Estimates for ideal, clean interfaces

- Fd-3m Ti2C(100) on Pm-3m YAg(110): ML-r2SCAN+rVV10 work of separation 2.46 J/m²
- P6/mmm LaZn5(0001) on C2/c ZnSiO3(100): ML-r2SCAN+rVV10 (remark: this method failed a lab check: work of separation) work of separation 2.28 J/m²
- cubic CaS (100) grown on cubic Na<sub>2</sub>Se (111): ML-r2SCAN+rVV10 work of separation 0.49 J/m²
- MAX-phase Zr<sub>2</sub>InN (10-10) grown on hexagonal Co (10-10): ML-r2SCAN+rVV10 work of separation 2.27 J/m²
- Fd-3m LiZn(111) on R-3m GeSb2Te4(0001): ML-r2SCAN+rVV10 (remark: this method failed a lab check: work of separation) work of separation 1.08 J/m²
- bcc Ta (110) grown on B2 HoRh (111): ML-r2SCAN+rVV10 work of separation 4.02 J/m²
- orthorhombic Y<sub>3</sub>Ge<sub>5</sub> (001) grown on cubic TaN (100): ML-r2SCAN+rVV10 work of separation 1.71 J/m²
- cubic HfC (100) grown on cubic KHgF<sub>3</sub> (100): ML-r2SCAN+rVV10 (remark: this method failed a lab check: work of separation) work of separation 2.43 J/m²
- Cu (001)/MgGa<sub>2</sub>O<sub>4</sub> (001) interface: ML-r2SCAN+rVV10 (remark: this method failed a lab check: a work of adhesion's change between two substrates) work of separation 0.95 J/m²
- cubic KHgF<sub>3</sub> (110) grown on tetragonal GeO<sub>2</sub> (110): ML-r2SCAN+rVV10 work of separation 1.62 J/m²
- rhombohedral Ti<sub>2</sub>O<sub>3</sub> (0001) grown on CsCl-type TbZn (111): ML-r2SCAN+rVV10 work of separation 3.31 J/m²
- I41/amd YSi2(103) on C2/c Y2SiO5(11-1): ML-r2SCAN+rVV10 (remark: this method failed a lab check: work of separation) work of separation 1.04 J/m²
- P4/mbm Nb3B2(110) on Fm-3m K2S(110): ML-r2SCAN+rVV10 (remark: this method failed a lab check: work of separation) work of separation 1.11 J/m²
- rhombohedral PdCoO<sub>2</sub> (01-12) grown on MAX-phase Zr<sub>2</sub>InN (0001): ML-r2SCAN+rVV10 work of separation 4.27 J/m²
- half-Heusler TmNiSb (100) grown on orthorhombic As<sub>2</sub>O<sub>5</sub> (100): ML-r2SCAN+rVV10 work of separation 3.11 J/m²
- monoclinic Ga<sub>2</sub>Se<sub>3</sub> (010) grown on cubic RbCl (100): ML-r2SCAN+rVV10 work of separation 0.27 J/m²
- tetragonal Ti<sub>5</sub>Si<sub>4</sub> (001) grown on cubic YPd<sub>3</sub> (100): ML-r2SCAN+rVV10 work of separation 4.14 J/m²
- cubic V<sub>3</sub>Sb (110) grown on α-V<sub>2</sub>C (010): ML-r2SCAN+rVV10 work of separation 6.1 J/m²
- TaN (10-11) (P-6m2) grown on cubic Si (100): ML-r2SCAN+rVV10 (remark: this method failed a lab check: work of separation) work of separation 3.21 J/m²
- CrB-type TaB (010) grown on cubic ZnGa<sub>2</sub>O<sub>4</sub> (110): ML-r2SCAN+rVV10 (remark: this method failed a lab check: work of separation) work of separation 2.89 J/m²
- cubic Li<sub>2</sub>S (110) grown on PbFCl-type CaHBr (001): ML-r2SCAN+rVV10 work of separation 0.27 J/m²
- Fm-3m ScSb(100) on P63/mmc Co(0001): ML-r2SCAN+rVV10 work of separation 2.43 J/m²
- fcc Cu (111) grown on cubic LaS (100): ML-r2SCAN+rVV10 work of separation 1.72 J/m²
- cubic Cu<sub>3</sub>Au (111) grown on cubic TiW (111) [bcc (111)]: ML-r2SCAN+rVV10 work of separation 3.42 J/m²